Estimates, from a fitted model

For each compound: ML-estimated Debye temperature Θ_D [K]; ML-estimated melting point [kelvins]; ML-estimated polycrystalline Young's modulus [GPa]; ML-estimated total thermal conductivity [W/(m K)]; ML-estimated volume modulus [GPa]
Mg(ScSn)6: 312 1607 107 13 72
LuSbCu4: 266 1361 118 28 100
K3Ni2SbO6: 389 1584 97 2.7 80
Cmcm BeBi4Ni2: 152 797 53 12 65
InPt3N: 210 1341 149 12 200
Mn(OF)Cl: 289 689 49.6 2.3 31
Nd0.05Y0.95PtBi: 227 1758 121 1.9 110
CoAlCu2: 449 1326 197 58 150
orthorhombic YGeRu (Pnma, #62): 317 1919 148 9 120
HfFe3P3S11: 263 1153 53 2.5 36
CaSb2Ru2: 269 1626 115 19 80
Ta3S4: 289 1864 148 3.5 110
PrOs4Yb12: 143 1192 52 1.1 48
LaZn2Ge2: 304 1297 103 18 75
YLu2Ga8: 268 1326 109 29 78
Fe2Cu3Si6O18: 508 1475 122 4.4 90
Ir0.828V0.072Sb0.84Se: 284 1656 172 4.9 130
LaPrN2: 353 2193 155 2.6 120
PrNi5As3: 349 1504 162 7.6 140
SmInTe3: 171 1166 43.0 0.70 36
AlFe1.74Co0.26B2: 680 1578 269 16 170
OLu5: 211 1885 101 9 70
TiHo2: 212 1465 65 9 51
SrAs2H4O6: 317 718 45.9 1.4 33